Surrogate-model predictions

At the ML-predicted r2SCAN+rVV10 level, Im3̄m W(110) on top of Pmn2₁ Cu₂HgSiSe₄(010) (remark: this method failed a lab check: work of separation) shows a work of separation W_sep of 2.1 J m⁻².
According to ML-predicted r2SCAN+rVV10, Cmcm ScGe2(021) on P4mm PbTiO3(100) (remark: this method failed a lab check: work of separation) has a work of separation W_sep of 1.4 J m⁻².
At the ML-predicted r2SCAN+rVV10 level, P6/mmm NbB₂(0001) on top of P2₁2₁2 Pd₇Se₄(010) shows a work of separation W_sep of 4.1 J m⁻².
According to ML-predicted r2SCAN+rVV10, Im-3m Ta(110) on R-3c IrF3(10-14) (remark: this method failed a lab check: work of separation) has a work of separation W_sep of 4.9 J m⁻².
According to ML-predicted r2SCAN+rVV10, Fm3̄m Rh₂P(100) on top of Fm3̄m Rh(100) has a work of separation W_sep of 5.5 J m⁻².
At the ML-predicted r2SCAN+rVV10 level, P4/mmm FeNi(001) on top of Pnma ZrPtGe(101) shows a work of separation W_sep of 3.6 J m⁻².
At the ML-predicted r2SCAN+rVV10 level, R3̄m SnSb₂Te₄(0001) on top of P3̄m1 CaZn₂As₂(0001) shows a work of separation W_sep of 0.5 J m⁻².
At the ML-predicted r2SCAN+rVV10 level, Rh(001) on a W-terminated WC(0001) substrate (remark: this method has passed no lab check, and failed one on pairs that react) shows a work of separation W_sep of 6 J m⁻².
At the ML-predicted r2SCAN+rVV10 level, La(001) on YTaO4(010) (M′-fergusonite structure) (remark: this method failed a lab check: a work of adhesion's change between two substrates) shows a work of separation W_sep of 1.2 J m⁻².
At the ML-predicted r2SCAN+rVV10 level, Fddd TiSi2(111) on Fm-3m CrN(100) (remark: this method failed a lab check: work of separation) shows a work of separation W_sep of 1.4 J m⁻².
According to ML-predicted r2SCAN+rVV10, I4/mcm Ir₃Si(110) on top of I4/mcm TiSb₂(101) has a work of separation W_sep of 4.1 J m⁻².
At the ML-predicted r2SCAN+rVV10 level, P6₃/mmc Ti₂InN(0001) on top of Pbcn Mo₂C(111) shows a work of separation W_sep of 4.5 J m⁻².